## film of 4H SiC(0001)A on I-42d MgSiAs$_{2}$(110)
ML-r2SCAN+rVV10 with HSE06 band edges results
valence offset (film less substrate): -0.7 eV

## R3m InGaZnO4(11-20) on F-43m BN(110)
ML-r2SCAN+rVV10 with HSE06 band edges results
valence offset (film less substrate): -0.9 eV

## film of P-3m1 La$_{2}$O$_{2}$S(0001) on P2$_{1}$/m PbTi$_{3}$O$_{7}$(001)
ML-r2SCAN+rVV10 with HSE06 band edges results
valence offset (film less substrate): 0.1 eV

## film of Fm-3m BaF$_{2}$(110) on P-4m2 AlInP$_{2}$(100) [zincblende (110)]
ML-r2SCAN+rVV10 with HSE06 band edges results
valence offset (film less substrate): -5.3 eV

## film of Fm-3m Li$_{2}$S(110) on F-43m InP(100)
ML-r2SCAN+rVV10 with HSE06 band edges results
valence offset (film less substrate): -1.5 eV

## film of I4/mmm Ba$_{2}$ZrO$_{4}$(001) on Cmc2$_{1}$ BaMgF$_{4}$(010)
ML-r2SCAN+rVV10 with HSE06 band edges results
valence offset (film less substrate): 4.4 eV

## F-43m AlP(111)B on P-3m1 MgO2H2(0001)
ML-r2SCAN+rVV10 with HSE06 band edges results
valence offset (film less substrate): 3.8 eV

## Pmc21 ScAlN2(010) [wurtzite (10-10)] on F-43m InP(111)B
ML-r2SCAN+rVV10 with HSE06 band edges results
valence offset (film less substrate): -1.1 eV

## Pnna SnWO4(010) on Pnma SrCO3(100), fit 2
ML-r2SCAN+rVV10 with HSE06 band edges results
valence offset (film less substrate): 2.0 eV

## film of Pm-3m ScF$_{3}$(110) on Immm LiC(011), coincidence cell 2
ML-r2SCAN+rVV10 with HSE06 band edges results
valence offset (film less substrate): -4.0 eV

## film of Fm-3m NaBr(100) on C2/m Gd$_{3}$BiO$_{3}$(20-1), coincidence cell 2
ML-r2SCAN+rVV10 with HSE06 band edges results
remark: 4f levels left out
valence offset (film less substrate): -5.1 eV

## film of P3$_{1}$21 GeO$_{2}$(10-10) on P2$_{1}$2$_{1}$2$_{1}$ BaGeO$_{3}$(001)
ML-r2SCAN+rVV10 with HSE06 band edges results
valence offset (film less substrate): -0.4 eV

## film of Pmc2$_{1}$ ScAlN$_{2}$(010) [wurtzite (10-10)] on F-43m AlAs(110)
ML-r2SCAN+rVV10 with HSE06 band edges results
valence offset (film less substrate): -1.5 eV

## film of Pnnm CaCl$_{2}$(110) on R-3c Al$_{2}$O$_{3}$(0001)
ML-r2SCAN+rVV10 with HSE06 band edges results
valence offset (film less substrate): 0.2 eV

## film of I4/mmm Sr$_{2}$TiO$_{4}$(001) on Fm-3m LuN(100)
ML-r2SCAN+rVV10 with HSE06 band edges results
valence offset (film less substrate): -2.4 eV

## film of Cmc2$_{1}$ Bi$_{2}$SiO$_{5}$(100) on F-43m AlAs(100)
ML-r2SCAN+rVV10 with HSE06 band edges results
valence offset (film less substrate): -2.1 eV

## film of Fm-3m MgSe(100) on R-3m B$_{6}$O(01-12)
ML-r2SCAN+rVV10 with HSE06 band edges results
valence offset (film less substrate): -0.8 eV

## R3m BaTiO3(11-20) on I-4 ZnIn2Te4(001), fit 3
ML-r2SCAN+rVV10 with HSE06 band edges results
valence offset (film less substrate): -2.7 eV

## film of P6$_{3}$/mmc BN(0001) on Pnma ScAlO$_{3}$(110)
ML-r2SCAN+rVV10 with HSE06 band edges results
valence offset (film less substrate): 0.7 eV

## film of Pm-3m CsCl(110) on F-43m AlP(110)
ML-r2SCAN+rVV10 with HSE06 band edges results
valence offset (film less substrate): -2.5 eV

## F-43m InAs(100) on R-3m CdCN2(01-12), fit 2
ML-r2SCAN+rVV10 with HSE06 band edges results
valence offset (film less substrate): 1.3 eV

## film of R-3m Ba$_{3}$As$_{2}$O$_{8}$(01-12) on I-42d CuInSe$_{2}$(110)
ML-r2SCAN+rVV10 with HSE06 band edges results
valence offset (film less substrate): -3.2 eV

## film of Pnma SrCO$_{3}$(100) on Fm-3m MgS(100)
ML-r2SCAN+rVV10 with HSE06 band edges results
valence offset (film less substrate): -2.3 eV

## P-3m1 MgBr2(0001) on P42/mnm SnO2(100), fit 2
ML-r2SCAN+rVV10 with HSE06 band edges results
valence offset (film less substrate): 1.2 eV

## film of Cm ScAl$_{3}$N$_{4}$(010) [wurtzite (11-20)] on P2$_{1}$/c La$_{2}$SiO$_{5}$(10-1)
ML-r2SCAN+rVV10 with HSE06 band edges results
valence offset (film less substrate): 1.3 eV

## film of R3m MoS$_{2}$(0001) on F-43m GaN(110)
ML-r2SCAN+rVV10 with HSE06 band edges results
valence offset (film less substrate): 0.8 eV

## film of P-4m2 Si$_{3}$Ge(112) [diamond structure (110)] on P4$_{2}$/mnm TiO$_{2}$(101), coincidence cell 2
ML-r2SCAN+rVV10 with HSE06 band edges results
valence offset (film less substrate): 2.7 eV

## film of Cmcm Sr$_{3}$Sn$_{2}$O$_{7}$(100) on I-4 Cu$_{2}$ZnSnS$_{4}$(100)
ML-r2SCAN+rVV10 with HSE06 band edges results
valence offset (film less substrate): -0.3 eV

## film of Pnma MoO$_{3}$(100) on Fm-3m PbPo(110)
ML-r2SCAN+rVV10 with HSE06 band edges results
valence offset (film less substrate): -3.1 eV

## I-42m Ag2BaGeS4(001) on F-43m InSb(110)
ML-r2SCAN+rVV10 with HSE06 band edges results
valence offset (film less substrate): -0.7 eV

## film of P4/ncc Sr$_{3}$SiO$_{5}$(101) on P6$_{3}$mc ZnO(11-20), coincidence cell 3
ML-r2SCAN+rVV10 with HSE06 band edges results
valence offset (film less substrate): 0.2 eV

## P-3m1 HfS2(0001) on Fm-3m KCl(110)
ML-r2SCAN+rVV10 with HSE06 band edges results
valence offset (film less substrate): 0.5 eV